rhombohedral LaNi2GaAs in R3c, No. 161 by ML-DFT-r2SCAN -> volume-normalised absorption cross-section of a small spherical particle in water over 700–1350 nm 7.19 μm²/μm³
Ca2Ni2Al3 in C2/m by ML-DFT-r2SCAN -> volume-normalised absorption cross-section of a small spherical particle in water over 700–1350 nm 7.24 μm²/μm³